Calculated results with some random noise added

Mg_Hf–Sn_Hf in monoclinic HfO₂ (P2₁/c) was studied in approximate hybrid DFT (HSE06), where its transition level above valence band (-2/-4) equals 4.6 eV.